Estimated by a model fitted to DFT

Compound & Theory & Remark & Work of separation [J/m²] \\
\hline
P63/mmc Os(10-10) on P6/mmm LaZn5(10-10) & ML-r2SCAN+rVV10 & - & 4.36 \\
trigonal Ti$_6$O(10$\bar{1}$0) on a trigonal CaSb$_2$O$_6$(11$\bar{2}$0) substrate & ML-r2SCAN+rVV10 & this method failed a lab check: work of separation & 5.27 \\